Compound; Theory; Remark; Threshold voltage shift [V]
a-SiO2/a-HfO2 (oxide layer: 75% Lu + 25% Tc); ML-r2SCAN; "a learned potential made the glass; this method failed a lab check; the HfO2 is largely crystalline"; -0.218
a-SiO2/a-HfO2 (oxide layer: 75% Tb + 25% U); ML-r2SCAN; "a learned potential made the glass; this method failed a lab check; the HfO2 is largely crystalline"; -0.281
a-SiO2/a-HfO2 (oxide layer: 75% Na + 25% Ba); ML-r2SCAN; "a learned potential made the glass; this method failed a lab check; the HfO2 is largely crystalline"; -1.575
a-SiO2/a-HfO2 (oxide layer: 75% Mo + 25% Sn); ML-r2SCAN; "a learned potential made the glass; this method failed a lab check; the HfO2 is largely crystalline"; -0.230
a-SiO2/a-HfO2 (oxide layer: 75% Ti + 25% B); ML-r2SCAN; "a learned potential made the glass; this method failed a lab check; the HfO2 is largely crystalline"; -0.097
a-SiO2/a-HfO2 (oxide layer: 75% Yb + 25% Nb); ML-r2SCAN; "a learned potential made the glass; this method failed a lab check; the HfO2 is largely crystalline"; -0.135
a-SiO2/a-HfO2 (oxide layer: 50% Ac + 50% Al); ML-r2SCAN; "a learned potential made the glass; this method failed a lab check; the HfO2 is largely crystalline"; -0.337
a-SiO2/a-HfO2 (oxide layer: 50% Ac + 50% Ta); ML-r2SCAN; "a learned potential made the glass; this method failed a lab check; the HfO2 is largely crystalline"; -0.376
a-SiO2/a-HfO2 (oxide layer: 75% Li + 25% Te); ML-r2SCAN; "a learned potential made the glass; this method failed a lab check; the HfO2 is largely crystalline"; -0.940
a-SiO2/a-HfO2 (oxide layer: 75% Y + 25% Mo); ML-r2SCAN; "a learned potential made the glass; this method failed a lab check; the HfO2 is largely crystalline"; -0.318
a-SiO2/a-HfO2 interface with GdO_x interlayer (Gd dose 3.6×10¹⁴ cm⁻²); ML-r2SCAN; "a learned potential made the glass; this method failed a lab check; the HfO2 is largely crystalline"; -0.446
a-SiO2/a-HfO2 (oxide layer: 75% Nb + 25% Ta); ML-r2SCAN; "a learned potential made the glass; this method failed a lab check; the HfO2 is largely crystalline"; -0.232
a-SiO2/a-HfO2 interface with PoO_x interlayer (Po dose 3.6×10¹⁴ cm⁻²); ML-r2SCAN; "a learned potential made the glass; this method failed a lab check; the HfO2 is largely crystalline"; -0.844
a-SiO2/a-HfO2 (oxide layer: 50% W + 50% Yb); ML-r2SCAN; "a learned potential made the glass; this method failed a lab check; the HfO2 is largely crystalline"; -0.102
a-SiO2/a-HfO2 (oxide layer: 75% Ce + 25% Ti); ML-r2SCAN; "a learned potential made the glass; this method failed a lab check; the HfO2 is largely crystalline"; -0.449
amorphous SiO2/HfO2 with an oxide layer of 50% Si and 50% Be; ML-r2SCAN; "a learned potential made the glass; this method failed a lab check; the HfO2 is largely crystalline"; 0.001
a-SiO2/a-HfO2 (oxide layer: 75% Lu + 25% Gd); ML-r2SCAN; "a learned potential made the glass; this method failed a lab check; the HfO2 is largely crystalline"; -0.292
a-SiO2/a-HfO2 (oxide layer: 75% Tc + 25% Zr); ML-r2SCAN; "a learned potential made the glass; this method failed a lab check; the HfO2 is largely crystalline"; -0.179
amorphous SiO2/HfO2 with an oxide layer of 50% Po and 50% In; ML-r2SCAN; "a learned potential made the glass; this method failed a lab check; the HfO2 is largely crystalline"; -0.586
amorphous SiO2/HfO2 with an oxide layer of 75% Y and 25% Be; ML-r2SCAN; "a learned potential made the glass; this method failed a lab check; the HfO2 is largely crystalline"; -0.304
a-SiO2/a-HfO2 (oxide layer: 75% Ca + 25% Gd); ML-r2SCAN; "a learned potential made the glass; this method failed a lab check; the HfO2 is largely crystalline"; -0.781
a-SiO2/a-HfO2 (oxide layer: 75% C + 25% Y); ML-r2SCAN; "a learned potential made the glass; this method failed a lab check; the HfO2 is largely crystalline"; -0.505
a-SiO2/a-HfO2 (oxide layer: 75% Gd + 25% Be); ML-r2SCAN; "a learned potential made the glass; this method failed a lab check; the HfO2 is largely crystalline"; -0.352
a-SiO2/a-HfO2 (oxide layer: 50% Ba + 50% V); ML-r2SCAN; "a learned potential made the glass; this method failed a lab check; the HfO2 is largely crystalline"; -0.775